* tetragonal XeF₂(101)/cubic ZnS(110) interface: ML-r²SCAN+rVV10 with HSE06 band edges VBO (film relative to the substrate) -1.59 eV
* Ca4MgFe8O17 (C2): ML-hybrid DFT (HSE06) electronic dielectric constant 4.26
* GaNbSi (001) surface (I4/mmm, No. 139): ML-DFT (r2SCAN) specific surface energy 1.28 J/m2
* Bi2CdSe6 (Pnnm): ML-DFT (r2SCAN) compression modulus 30.9 GPa
* film of Pb(001) on Li₃PO₄(110): ML-r²SCAN+rVV10 (remark: this method failed a lab check) ideal work of separation (W_sep) 0.25 J/m2
* Cs₂PoBr₆ (Fm3̄m, No. 225): ML-r²SCAN+rVV10 effective mass of holes 1.91 m_0
* Cu₂AgRbCl₄ (001) surface (I222, No. 23): ML-r²SCAN+rVV10 VBM depth below vacuum 5.33 eV
* MgAs (111) surface (Cmcm, No. 63): ML-DFT (r2SCAN) WF 4.45 eV
* BL Ni₂CuSe₄: ML-r²SCAN+rVV10 (remark: this method failed a lab check) interfacial work of separation 0.509 J/m2
* trigonal Ti₂O(0001)/orthorhombic NdRhO₃(100) interface: ML-r²SCAN+rVV10 (remark: this method failed a lab check) separation work 5.69 J/m2
* cubic ScSe(100) on delafossite CuCrO₂(11̄02): ML-r²SCAN+rVV10 with HSE06 band edges (remark: this method failed a lab check) n-type Schottky barrier 1.24 eV
* Cs3Pa5Cl26 (Pnna): ML-r²SCAN+rVV10 (remark: without LO-TO splitting) highest phonon wavenumber at q = 0 (without LO–TO splitting) 341 1/cm
* Pb₆Mo₂Ti₃CaK₂O₂₃ (001) surface (P4̄, No. 81): ML-r²SCAN+rVV10 VBM depth below vacuum 4.91 eV
* cubic Si(100)/cubic BaSnO₃(110) interface: ML-r²SCAN+rVV10 (remark: this method failed a lab check) separation work 2.28 J/m2
* AlPd₃Mn (Cmcm, No. 63): ML-DFT (r2SCAN) bare plasma frequency ωpl 4.65 eV
* HfGe2 on Si(001), with segregated W: ML-r²SCAN with HSE06 band edges (remark: this method failed a lab check) n-type Schottky barrier 0.29 eV
* Sn₈CuFe₆Ti (P6₃/mmc, No. 194): ML-DFT (r2SCAN) bare plasma frequency ωpl 2.59 eV
* NbI₄ (C2/m, No. 12): ML-r²SCAN+rVV10 isotopically pure average lattice thermal conductivity at room temperature (r2SCAN, BTE) 1.36 W/m-K
* Si (Pnnm, No. 58), Siᵢ center: ML-r²SCAN with HSE06 band edges (remark: further charges may be stable) (0/1+) CTL above the VBM 0.56 eV
* Sb4As2Rh6Se3 (Pmm2): ML-DFT (r2SCAN) predicted E_gap 0.00 eV
* 1L WSi₂N₄ in contact with Ag(100): ML-r²SCAN+rVV10 with HSE06 band edges (remark: this method failed a lab check) n-type Schottky barrier 0.61 eV
* LaErRb₂Te₄ (P2/m, No. 10): ML-r²SCAN+rVV10 electron effective mass m* 0.54 m_0
* CrVN (111) surface (P2₁2₁2, No. 18): ML-RPBE nitrogen adsorption energy calculated with the RPBE functional -1.88 eV
* NaSn2P3 (Cmc21), (110) surface: ML-DFT (r2SCAN) VBM depth below vacuum 5.06 eV
* Li₃SbSe₃ (R3c, No. 161), 300 K: ML-r²SCAN+rVV10 isotopically pure κph 1.32 W/m-K
* ZrTa₃N (C2/m, No. 12): ML-DFT (r2SCAN) modulus of elasticity in shear 84 GPa
* Ni(Ge) alloy at 800 K: ML-DFT (r2SCAN) ΔG_seg (bulk → GB) -0.36 eV
* Au₃InZr₈Sm₄ (001) surface (Pmma, No. 51): ML-DFT (r2SCAN) WF 2.98 eV
* AlHf₂ (213) surface (I4/mcm, No. 140): ML-DFT (r2SCAN) WF 3.99 eV
* Mo(Al) alloy at 550 K: ML-DFT (r2SCAN) ΔG_seg (bulk → GB) -0.24 eV
* ordered Ga₀.₇₅Al₀.₂₅As (P4̄3m, No. 215), Mg_{Ga} center, under the most favorable growth conditions for the defect: ML-r²SCAN with HSE06 band edges (remark: further charges may be stable) defect formation energy at mid-gap 0.28 eV
* film of crystalline HfTaN₂ on amorphous HfSiO₄: ML-DFT (r2SCAN) (remark: a learned potential made the glass) work of separation W_sep without relaxation 0.79 J/m2